Properties predicted by machine learning for known or invented materials (not calculations):

ML-r2SCAN+U run on Mn2Si3Ni7Ge9P6O48 (space group P2_1/c, #14), at 300 K finished: volumetric specific heat at constant volume = 2.58 MJ/(m³ K)